Formula & Theory & Remark & n-type barrier height [eV] \\
\hline
erbium arsenide/SiGe(110) interface & ML-r²SCAN with HSE06 band edges & this method failed a lab check; 4f levels left out & 0.7 \\
Zr$_3$Ga$_2$/aluminum antimonide (001) interface & ML-r²SCAN with HSE06 band edges & this method failed a lab check & 0.9 \\
palladium monosilicide/AlGaN$_2$(000$\bar{1}$) interface & ML-r²SCAN with HSE06 band edges & this method failed a lab check & 1.9 \\
ZrOs$_2$/AlGaN$_2$(10$\bar{1}$0) interface & ML-r²SCAN with HSE06 band edges & this method failed a lab check & 1.9 \\
TiCr2 on AlGaAs2(001) & ML-r²SCAN with HSE06 band edges & this method failed a lab check & 0.9 \\
YIr$_2$/SiGe(001) interface & ML-r²SCAN with HSE06 band edges & this method failed a lab check & 0.6 \\
TaIr$_3$/aluminum nitride (10$\bar{1}$0) interface & ML-r²SCAN with HSE06 band edges & this method failed a lab check & 3.0 \\
Gd on F-terminated diamond(110) & ML-r²SCAN with HSE06 band edges & this method failed a lab check; 4f levels left out & 1.0 \\
MoIr/boron phosphide (001) interface & ML-r²SCAN with HSE06 band edges & this method failed a lab check & 1.2 \\
LaRu$_2$/AlGaN$_2$(0001) interface & ML-r²SCAN with HSE06 band edges & this method failed a lab check & 0.8 \\
rhodium dioxide/Ga$_2$AsP(110) interface & ML-r²SCAN with HSE06 band edges & this method failed a lab check & 1.2 \\
molybdenum/O-terminated diamond(110) interface & ML-r²SCAN with HSE06 band edges & this method failed a lab check & 3.3 \\